Estimated by a model fitted to DFT

film of BaSnO3 (110) [Pm-3m] on Xe (100) [Fm-3m]; surrogate r2SCAN+rVV10; work of separation per unit area 0.2 J m⁻²
film of CaGeN2 (110) [I-42d] on Ba2NF (01-12) [R-3m]; surrogate r2SCAN+rVV10; work of separation per unit area 0.8 J m⁻²
film of BaTiF6 (10-10) [R-3m] on ZrO2 (001) [P42/nmc]; surrogate r2SCAN+rVV10; work of separation per unit area 1.2 J m⁻²
film of DyH2 (110) [Fm-3m] on LaRh2 (100) [Fd-3m]; surrogate r2SCAN+rVV10; work of separation per unit area 2.4 J m⁻²
film of B13C2 (01-12) [R-3m] on MoN (11-20) [P63mc]; surrogate r2SCAN+rVV10; work of separation per unit area 4.9 J m⁻²
film of Co2AlSi2 (0001) [P-3m1] on TlSbTe2 (0001) [R-3m]; surrogate r2SCAN+rVV10 (remark: this method failed a lab check: work of separation); work of separation per unit area 0.5 J m⁻²
P63/mmc Ru(10-10) on I41md TaP(101); surrogate r2SCAN+rVV10; work of separation per unit area 4.6 J m⁻²
film of BaNbO3 (100) [Pm-3m] on KAuO2 (010) [Pmmm]; surrogate r2SCAN+rVV10 (remark: this method failed a lab check: work of separation); work of separation per unit area 0.7 J m⁻²